Estimates for ideal, clean interfaces

{"formula": "CoGa(111)/Ag3Sn(100) interface", "xc": "ML-estimated r2SCAN+rVV10", "interfacial work of separation [J m⁻²]": 2.54}
{"formula": "ScNi2(111)/NbAu2(10-10) interface", "xc": "ML-estimated r2SCAN+rVV10", "interfacial work of separation [J m⁻²]": 4.54}
{"formula": "WC(10-10)/MnIr(101) interface", "xc": "ML-estimated r2SCAN+rVV10", "interfacial work of separation [J m⁻²]": 4.42}
{"formula": "Ag2F(10-10)/AlP(110) interface", "xc": "ML-estimated r2SCAN+rVV10", "remark": "this method failed a lab check: work of separation", "interfacial work of separation [J m⁻²]": 2.37}
{"formula": "Pm-3m Ni3Ge(111) on C2/c SnNb2O6(100)", "xc": "ML-estimated r2SCAN+rVV10", "remark": "this method failed a lab check: work of separation", "interfacial work of separation [J m⁻²]": 0.87}
{"formula": "Ni3Sn4(20-1)/Ag(100) interface", "xc": "ML-estimated r2SCAN+rVV10", "interfacial work of separation [J m⁻²]": 1.85}
{"formula": "LaSn3(110)/ScSi(001) interface", "xc": "ML-estimated r2SCAN+rVV10", "interfacial work of separation [J m⁻²]": 1.58}
{"formula": "P63/mcm Hf5Ge3(0001) on Fddd RuGa2(001)", "xc": "ML-estimated r2SCAN+rVV10", "remark": "this method failed a lab check: work of separation", "interfacial work of separation [J m⁻²]": 2.99}
{"formula": "cubic La(111)/LaB6(111) interface", "xc": "ML-estimated r2SCAN+rVV10", "interfacial work of separation [J m⁻²]": 2.13}
{"formula": "ScPt3(100)/PbF4(001) interface", "xc": "ML-estimated r2SCAN+rVV10", "remark": "this method failed a lab check: work of separation", "interfacial work of separation [J m⁻²]": 5.4}
{"formula": "Cs(110)/Ta(110) interface", "xc": "ML-estimated r2SCAN+rVV10", "interfacial work of separation [J m⁻²]": 0.78}
{"formula": "P63/mmc Co(0001) on Pnnm CuSe2(101)", "xc": "ML-estimated r2SCAN+rVV10", "interfacial work of separation [J m⁻²]": 2.35}
{"formula": "ZnV2O6(001)/Ag3AsS4(010) interface", "xc": "ML-estimated r2SCAN+rVV10", "interfacial work of separation [J m⁻²]": 0.4}
{"formula": "SrIn2O4(100)/BaPdS2(110) interface", "xc": "ML-estimated r2SCAN+rVV10", "interfacial work of separation [J m⁻²]": 1.17}
{"formula": "Hf5Si3(10-11)/ScGe2(021) interface", "xc": "ML-estimated r2SCAN+rVV10", "interfacial work of separation [J m⁻²]": 2.95}
{"formula": "Pbam Ru5Si3(010) on Cc Ga2Se3(010)", "xc": "ML-estimated r2SCAN+rVV10", "remark": "this method failed a lab check: work of separation", "interfacial work of separation [J m⁻²]": 2.28}